Machine-learning estimates, not calculations

Q: What does ML-estimated r2SCAN+rVV10 give for PrMg(110)/RuSb2(110) (remark: this method failed a lab check: work of separation)?
A: The work of separation per unit area is 2.02 J/m2.

Task: estimate the ML-estimated r2SCAN+rVV10 result for bcc W(111)/Co2FeSi(111).
Answer: work of separation per unit area 6.4 J/m2

Q: What does ML-estimated r2SCAN+rVV10 give for Au(111) on VSi2(11−21) (C40 structure) (remark: this method has passed no lab check, and failed one on pairs that react)?
A: The interface separation energy is 2.61 J/m2.

Q: What does ML-estimated r2SCAN+rVV10 give for FePd(001)/Bi2O2Te(101) (remark: this method failed a lab check: work of separation)?
A: The work of separation per unit area is 2.23 J/m2.

Q: What does ML-estimated r2SCAN+rVV10 give for P63/mmc C(0001) on Pm-3m HfRu(110)?
A: The work of separation per unit area is 1.01 J/m2.

Q: What does ML-estimated r2SCAN+rVV10 give for NbIr3(111)/K2Pt(111) (remark: this method failed a lab check: work of separation)?
A: The work of separation per unit area is 1.8 J/m2.

Task: estimate the ML-estimated r2SCAN+rVV10 result for Ta2C(10-10)/ThIr5(11-21).
Answer: work of separation per unit area 6 J/m2

Task: estimate the ML-estimated r2SCAN+rVV10 result for the GaN(10−10)–Ca(001) interface (remark: this method failed its lab check).
Answer: interface separation energy 2.01 J/m2

Task: estimate the ML-estimated r2SCAN+rVV10 result for P63/mmc PtSb(10-11) on I4/mmm Bi2O2Te(101) (remark: this method failed a lab check: work of separation).
Answer: work of separation per unit area 1.34 J/m2

Q: What does ML-estimated r2SCAN+rVV10 give for Ge(110)/B(11-20)?
A: The work of separation per unit area is 2.29 J/m2.

Q: What does ML-estimated r2SCAN+rVV10 give for Pm-3m ThRh3(110) on I41/amd YSi2(001)?
A: The work of separation per unit area is 4.81 J/m2.

Q: What does ML-estimated r2SCAN+rVV10 give for the N-terminated Ti3AlN(111)–Fe(110) interface (remark: this method has passed no lab check, and failed one on pairs that react)?
A: The interface separation energy is 4.01 J/m2.

Task: estimate the ML-estimated r2SCAN+rVV10 result for tetragonal ZrO2(001)/K2PtCl4(001).
Answer: work of separation per unit area 0.23 J/m2

Q: What does ML-estimated r2SCAN+rVV10 give for SrHfO3(001)/Ge(110)?
A: The work of separation per unit area is 1.37 J/m2.

Q: What does ML-estimated r2SCAN+rVV10 give for Ti2AlN(0001)/W2C(111)?
A: The work of separation per unit area is 4.82 J/m2.

Q: What does ML-estimated r2SCAN+rVV10 give for R-3m Sb2Te3(0001) on P63mc CdS(0001)A?
A: The work of separation per unit area is 0.24 J/m2.